amorphous H-Al-N-F (25 at.% Al, 17 at.% N and 14 at.% F, balance H, mass density 2.728 g cm⁻³) by ML-r2SCAN+rVV10 (remark: a learned potential made the glass) → elastic modulus (E) 247 GPa
CuAuW3O12 (space group P-1, triclinic) by ML-HSE06 hybrid DFT → estimated energy gap 1.63 eV
Sr6Ta6V2Fe2Re2O19 (space group P-6m2, hexagonal) by ML-r2SCAN meta-GGA → bulk modulus 180 GPa
NH4I3 (space group Pnma, orthorhombic) by ML-r2SCAN+rVV10 → hole effective mass mh* 1.26 m₀
(0001)-oriented Sr12Hf12Pt8Rh3Au surface (space group R-3m, rhombohedral) by ML-r2SCAN meta-GGA → surface energy γ 0.44 J/m²
Sr4HfTiO8 (space group Pbam, orthorhombic), Hf vacancy hopping, ion charge: 2, path: the easiest by ML-HSE06 on a learned potential's paths → Em 2.70 eV
bilayer GeSe2 by ML-r2SCAN+rVV10 (remark: this method failed a lab check) → separation energy per unit area 0.262 J/m²
amorphous indium tin magnesium oxide (In0.42Sn0.33Mg0.25O1.54) by ML-r2SCAN+rVV10 (remark: a learned potential made the glass) → elastic modulus (E) 119 GPa
NbNi–HfSiO4 interface by ML-r2SCAN meta-GGA (remark: a learned potential made the glass; this method failed a lab check) → effective work function (EWF) 4.20 eV
Al2SnCl8 (space group C2/c, monoclinic) by ML-r2SCAN+rVV10 → hole effective mass mh* 5.3 m₀
amorphous Si16.3Mg12.2Y12.2O51.6N7.7 by an ML model of a learned potential → ρ_mass 3.63 g/cm³
Ti13Fe2 (space group P-1, triclinic) by ML-DFT (PBEsol) → estimated energy gap 0.00 eV